These calculated values have been blurred a little, so none is exact

Compound & Symmetry & System & Functional & Remark & Result \\
\hline
baddeleyite-type hafnium dioxide & - & substitutional N on the O site adjacent to interstitial Li & approximate hybrid DFT (HSE06) & some electrons of N_O–Li_i(-2) may be the host's own & (0/2-) charge transition level above the VBM 5.55 eV \\
4H-silicon carbide & - & interstitial Au (Au$_{i}$) diffusion, singly negative & approximate DFT (r2SCAN) & - & ΔE$_{m}$ for migration in the (0 0 1) plane 1.54 eV \\
IGZO (InGaZnO$_{4}$) & P2/m & substitutional Al on the Zn site adjacent to an O self-interstitial, modeled as an ordered alloy & approximate hybrid DFT (HSE06) & - & pairing energy (positive means attraction) for Al$_{Zn}^{•}$ + O$_{i}$′′ ⇌ (Al$_{Zn}$-O$_{i}$)′ 1.72 eV \\